ML-r2SCAN gives MnPd5Pb2 in Pbam a K_0 of 130 GPa.
ML-r2SCAN predicts that Gd2AsO2 in Cmce has a K_0 of 86 GPa.
ML-r2SCAN gives CaZr4N4 (calcium zirconium nitride) in I4/m a K_0 of 178 GPa.
ML-r2SCAN+rVV10 gives Nb10V5Se12S12 in P312 a K_0 of 60 GPa.
ML-r2SCAN gives CaMnRuP2 (calcium manganese ruthenium phosphide) in I-4m2 a K_0 of 95 GPa.
ML-PBEsol predicts that NiPd3Cu4 in Im-3m has a K_0 of 190 GPa.
ML-r2SCAN gives intermetallic AlGaCo2Ru32 in Pbam a K_0 of 305 GPa.
ML-r2SCAN predicts that Cd7SnSi8As4P12 in P1 has a K_0 of 73 GPa.
ML-r2SCAN predicts that InHf2N2 in P4/nmm has a K_0 of 132 GPa.
ML-r2SCAN+rVV10 gives Li2GeSe3 in P21/c a K_0 of 27 GPa.
ML-r2SCAN predicts that intermetallic Hf3NiPd2Al3 in P-62m has a K_0 of 157 GPa.
ML-r2SCAN gives MgCdZn2Se4 (magnesium cadmium zinc selenide) in I-42m a K_0 of 57 GPa.
ML-r2SCAN+U predicts that Tl2W2O7 (thallium tungsten oxide) in P-1 has a K_0 of 34 GPa.
ML-r2SCAN gives InScF6 (indium scandium fluoride) in R-3m a K_0 of 53 GPa.
ML-r2SCAN+rVV10 gives In3Dy3Cu2Si2S14 in P3 a K_0 of 64 GPa.
ML-r2SCAN gives Yb6Nb3Pd5Pt3 in I4/mmm a K_0 of 106 GPa.
ML-r2SCAN predicts that K6LiNb8O26 (potassium lithium niobium oxide) in Cm has a K_0 of 96 GPa.
ML-r2SCAN predicts that HfZrAl4GaSn in P1 has a K_0 of 108 GPa.
ML-r2SCAN predicts that Ti4Co5Sb (titanium cobalt antimonide) in P4/mmm has a K_0 of 156 GPa.
ML-PBEsol gives AlTi2ScSb4 (aluminum titanium scandium antimonide) in P63/mmc a K_0 of 84 GPa.
ML-r2SCAN gives Hf2Zr2NbS4N in R-3m a K_0 of 151 GPa.
ML-r2SCAN gives Cd9In3AgBi3Pt3 in P3m1 a K_0 of 70 GPa.
ML-r2SCAN gives intermetallic Mg3Ag2Pt3Au10 in P63/mcm a K_0 of 138 GPa.
ML-r2SCAN+U gives LiBeTiF7 (lithium beryllium titanium fluoride) in Cm a K_0 of 25 GPa.